Estimates, from a fitted model

For each compound: ML-estimated bulk modulus K [GPa]; ML-estimated melting temperature [K]
GeSO4 | 20.9 639
ytterbium telluride Yb2Te3 | 48.1 1602
intermetallic Mn2Co | 131 1529
RuCo0.95Si0.05P | 229 1558
holmium(III) selenide (Ho2Se3) | 60 1940
Zn2Cu2SiO5 | 113 1492
magnesium iron sulfide Mg0.67Fe0.33S | 66 1586
SAl3 | 72 1156
intermetallic In0.37Sn0.63 (space group I4/mmm) | 44.3 424
NdMnAsO0.88F0.12 | 75 1756
Ti2AlC0.37N0.63 | 162 2335
La2DyIO4 | 68 2171
Fe1.32Mg0.68GeO4 | 161 1637
silver praseodymium telluride AgPrTe2 | 46.2 1401
praseodymium nickel phosphide PrNiP | 109 1711
LuWO4 | 176 1980
magnesium tantalum fluoride Mg2TaF7 | 81 1262
CoH2 | 145 869
Rb2MgO2 (space group P-1) | 44.4 1195
La0.92Pt4Sb9.08Sn2.92 | 92 1201
Re2O | 340 2393
rubidium cesium fluoride Rb0.97Cs0.03F | 27.8 1038
strontium magnesium iron phosphide SrMgFeP2 | 59 1503
Ba3GeS | 32.3 1452